Estimates from a network trained on simulations (not calculations):

ML-r2SCAN+rVV10 with HSE06 band edges predicts that a Se_Cd center in CdBeSe2 (#122) (in the growth that favours it most) (remark: further charges may be stable) has a formation energy ΔE_f with the Fermi level at the center of the bandgap of 1.50 eV.
an ML model of the study of a defect (r2SCAN+rVV10, against HSE06's band edges) gives a Zn_i center in Ag2HgGeTe2S2 (#5) (remark: further charges may be stable) a defect formation enthalpy at mid-gap E_F under the growth conditions most favourable to the defect of 1.46 eV.
ML-r2SCAN+rVV10 with HSE06 band edges gives S vacancy in MgCd7S8 (F-43m) (in the growth that favours it most) (remark: further charges may be stable) a formation energy ΔE_f with the Fermi level at the center of the bandgap of 1.27 eV.
ML-r2SCAN with HSE06 band edges predicts that Ta on Bi's site in BiTaO4 (C2/c) (in the growth that favours it most) (remark: further charges may be stable) has a formation energy ΔE_f with the Fermi level at the center of the bandgap of 0.58 eV.
ML-r2SCAN with HSE06 band edges predicts that a H_i center in Mg3ZnS4 (#215) (in the growth that favours it most) (remark: further charges may be stable) has a formation energy ΔE_f with the Fermi level at the center of the bandgap of 1.79 eV.
ML-r2SCAN+rVV10 with HSE06 band edges predicts that a Cu_i center in SbSiTe3 (#148) (in the growth that favours it most) (remark: further charges may be stable) has a formation energy ΔE_f with the Fermi level at the center of the bandgap of 0.90 eV.
an ML model of the study of a defect (r2SCAN, against HSE06's band edges, with one trapped carrier's self-interaction removed) gives a Sn_Bi center in Li5BiO (#19) (remark: further charges may be stable) a defect formation enthalpy at mid-gap E_F under the growth conditions most favourable to the defect of 0.05 eV.
ML-r2SCAN+rVV10 with HSE06 band edges predicts that Na on Rb's site in RbNaO (Pnma) (in the growth that favours it most) (remark: further charges may be stable) has a formation energy ΔE_f with the Fermi level at the center of the bandgap of 0.29 eV.
ML-r2SCAN with HSE06 band edges predicts that a La_Ca center in Ca3SiO (#62) (in the growth that favours it most) (remark: further charges may be stable) has a formation energy ΔE_f with the Fermi level at the center of the bandgap of 0.35 eV.
ML-r2SCAN+rVV10 with HSE06 band edges gives a Mg_i center in SrMg5Bi4 (#164) (in the growth that favours it most) (remark: further charges may be stable) a formation energy ΔE_f with the Fermi level at the center of the bandgap of 0.64 eV.
ML-r2SCAN with HSE06 band edges predicts that a Br_i center in Na2CdBr4 (#65) (in the growth that favours it most) (remark: further charges may be stable) has a formation energy ΔE_f with the Fermi level at the center of the bandgap of 2.36 eV.
ML-r2SCAN with HSE06 band edges predicts that Te on As's site in CaAs2O6 (P-31m) (in the growth that favours it most) (remark: further charges may be stable) has a formation energy ΔE_f with the Fermi level at the center of the bandgap of 0.42 eV.
ML-r2SCAN with HSE06 band edges gives a P_As center in Mg2Si2As3P (#5) (in the growth that favours it most) (remark: further charges may be stable) a formation energy ΔE_f with the Fermi level at the center of the bandgap of 0.04 eV.
ML-r2SCAN with HSE06 band edges gives B on C's site in BaB2C2 (I4/mcm) (in the growth that favours it most) (remark: further charges may be stable) a formation energy ΔE_f with the Fermi level at the center of the bandgap of 2.17 eV.
ML-r2SCAN with HSE06 band edges gives a v_Te center in Cs4SiTe4 (#2) (in the growth that favours it most) (remark: further charges may be stable) a formation energy ΔE_f with the Fermi level at the center of the bandgap of 1.31 eV.
ML-r2SCAN with HSE06 band edges predicts that a Ge_Mg center in olivine-type Mg2GeS4 (in the growth that favours it most) (remark: further charges may be stable) has a formation energy ΔE_f with the Fermi level at the center of the bandgap of 0.67 eV.
ML-r2SCAN with HSE06 band edges gives H on O's site in Gd(OH)Se (P21/m) (in the growth that favours it most) (remark: further charges may be stable) a formation energy ΔE_f with the Fermi level at the center of the bandgap of 1.84 eV.
ML-r2SCAN with HSE06 band edges predicts that a H_i center in Bi2P4O13 (#15) (in the growth that favours it most) (remark: further charges may be stable) has a formation energy ΔE_f with the Fermi level at the center of the bandgap of 0.93 eV.
ML-r2SCAN+rVV10 with HSE06 band edges gives a La_Tl center in TlLaTe2 (#225) (in the growth that favours it most) (remark: further charges may be stable) a formation energy ΔE_f with the Fermi level at the center of the bandgap of 1.08 eV.
ML-r2SCAN with HSE06 band edges gives W on Nb's site in SrBi2Nb2O9 (Cmc21) (in the growth that favours it most) (remark: further charges may be stable) a formation energy ΔE_f with the Fermi level at the center of the bandgap of -0.90 eV.
ML-r2SCAN with HSE06 band edges gives a Tm_Hg center in K2HgO2 (#139) (in the growth that favours it most) (remark: further charges may be stable) a formation energy ΔE_f with the Fermi level at the center of the bandgap of 3.06 eV.
ML-r2SCAN with HSE06 band edges predicts that a Cl_O center in La2Si2O7 (#2) (in the growth that favours it most) (remark: further charges may be stable) has a formation energy ΔE_f with the Fermi level at the center of the bandgap of 1.46 eV.
an ML model of the study of a defect (r2SCAN, against HSE06's band edges) gives a Ti_Ta center in Ta2HfO6 (#41) (remark: further charges may be stable) a defect formation enthalpy at mid-gap E_F under the growth conditions most favourable to the defect of -0.26 eV.
an ML model of the study of a defect (r2SCAN, against HSE06's band edges) predicts that a H_i center in Be2Ge2SbAs3 (#5) (remark: further charges may be stable) has a defect formation enthalpy at mid-gap E_F under the growth conditions most favourable to the defect of 1.99 eV.
ML-r2SCAN with HSE06 band edges gives a N_O center in BaCu2O2 (#141) (in the growth that favours it most) (remark: further charges may be stable) a formation energy ΔE_f with the Fermi level at the center of the bandgap of 3.15 eV.
ML-r2SCAN with HSE06 band edges gives a N_S center in Mg2ZnSe2S (#36) (in the growth that favours it most) (remark: further charges may be stable) a formation energy ΔE_f with the Fermi level at the center of the bandgap of 1.47 eV.
ML-r2SCAN with HSE06 band edges gives a Sr_Ca center in CaCN2 (#194) (in the growth that favours it most) (remark: further charges may be stable) a formation energy ΔE_f with the Fermi level at the center of the bandgap of 0.34 eV.
an ML model of the study of a defect (r2SCAN+rVV10, against HSE06's band edges, with one trapped carrier's self-interaction removed) predicts that Sb on O's site in Sr2Bi2W3SiO16 (P-4) (remark: further charges may be stable) has a defect formation enthalpy at mid-gap E_F under the growth conditions most favourable to the defect of 2.62 eV.
an ML model of the study of a defect (r2SCAN, against HSE06's band edges) gives interstitial H in In3AlP4 (P-43m) (remark: further charges may be stable) a defect formation enthalpy at mid-gap E_F under the growth conditions most favourable to the defect of 1.81 eV.
ML-r2SCAN+rVV10 with HSE06 band edges predicts that In on Cd's site in Cd7ZnTe8 (F-43m) (in the growth that favours it most) (remark: further charges may be stable) has a formation energy ΔE_f with the Fermi level at the center of the bandgap of -0.06 eV.
ML-r2SCAN+rVV10 with HSE06 band edges predicts that a Sc_As center in K3ScAs2 (#2) (in the growth that favours it most) (remark: further charges may be stable) has a formation energy ΔE_f with the Fermi level at the center of the bandgap of 2.44 eV.
an ML model of the study of a defect (r2SCAN, against HSE06's band edges) gives interstitial Ag in GaAlSbP (R3m) (remark: further charges may be stable) a defect formation enthalpy at mid-gap E_F under the growth conditions most favourable to the defect of 1.26 eV.